| Formula | Symmetry | Case | Functional | Remark | Result |
|---|---|---|---|---|---|
| cubic BaIn2 (111) surface | Fd-3m, no. 227 | - | ML-DFT (r2SCAN) | - | surface energy 0.53 J/m² |
| rhombohedral La2O2(CN2) | R-3m, no. 166 | O vacancy diffusion, ion charge: -2, path: the easiest | ML-r2SCAN on a learned potential's paths | - | migration barrier 0.58 eV |
| Ba3Al3As5 | R-3c | Se on As's site | ML-r2SCAN+rVV10 with HSE06 band edges | further charges may be stable | transition level above valence band (+1/0) 1.86 eV |
| Nb11S39Sb38Se12 glass | - | - | ML-r2SCAN+rVV10 | a learned potential made the glass | density 4.59 g/cm³ |
| triclinic KAgBr6 | P-1, no. 2 | - | ML-r2SCAN+rVV10 | - | bulk modulus 14.1 GPa |
| cubic HgCd3S4 | P-43m, no. 215 | S_Cd defect, in the growth that favours it most | ML-r2SCAN+rVV10 with HSE06 band edges | further charges may be stable | formation energy with Fermi level in mid gap 2.01 eV |
| tetragonal Si4TeS3 (110) surface | P-4, no. 81 | - | an ML model of the study of adsorption in HSE06 (starting from r2SCAN's structures) | - | adsorption energy of O by HSE06 -0.74 eV |
| ZrC | Fm-3m | (100) surface | an ML model of the study of adsorption in HSE06+D4 (starting from r2SCAN's structures) | - | adsorption energy of O by HSE06+D4 -0.03 eV |
| HfO2-Sc2O3-MgO glass (16.5 mol% MgO and 9.9 mol% Sc2O3, balance HfO2) | - | - | ML-r2SCAN+rVV10 | a learned potential made the glass | formation energy -3.66 eV/atom |
| tetragonal CuMnAs (100)/hexagonal Al5C3N (0001) | - | - | ML-r2SCAN+rVV10 | this method failed a lab check | work of separation 1.03 J/m² |
| orthorhombic CaPrO(BO3) | Pnma, no. 62 | - | ML-DFT (r2SCAN) | 4f levels left out | estimated band gap 4.64 eV |
| Si channel with a Mg0.6Er0.4O1.2 dielectric | - | - | ML-r2SCAN with hybrid band edges | a learned potential made the glass; this method failed a lab check; 4f levels left out | electron barrier 1.52 eV |
| tetragonal CsCuZnTe2 | I-4m2, no. 119 | - | ML-HSEsol | - | estimated band gap 1.82 eV |
| fcc Mg | - | dilute In impurity | ML-DFT (r2SCAN) | - | heat of solution from its element -0.32 eV |
| orthorhombic EuAg2SiS4 | I222, no. 23 | - | ML-DD-r2SCANH with spin-orbit coupling | - | estimated band gap 1.84 eV |
| amorphous Co61Ba39 oxide | - | - | ML-r2SCAN with HSE06's shift | a learned potential made the glass; this method failed a lab check | estimated Tauc gap 3.77 eV |